Estimates, from a fitted model

# ML-estimated highest Raman-active frequency [cm-1]; ML-estimated bulk modulus [GPa]
K3 P7 = 582 13.9
Br2 Cd1 H2 O1 = 1909 21.7
H3 K1 Ni1 = 1316 44.8
Ba1 Ge3 S9 Zr1 = 455 34.6
K1 O4 P1 Pb1 = 1045 36.3
BaHS2 = 1966 28.7
Ca₀.₃₁₀₂Sr₀.₀₁₉₈V₂O₅ = 1005 73
MnAsP3O10 = 1251 51